formula & method & remark & predicted band gap E$_g$ excluding band-tail states [eV] \\
\hline
Si–As–Te–Se glass (11 at.% Si, 17 at.% As, 36 at.% Te and 36 at.% Se) & ML-HSE & a learned potential made the glass & 1.80 \\
Ge–Se–S glass (9 at.% Ge, 5 at.% Se and 86 at.% S) & ML-r²SCAN+D3 & a learned potential made the glass & 2.44 \\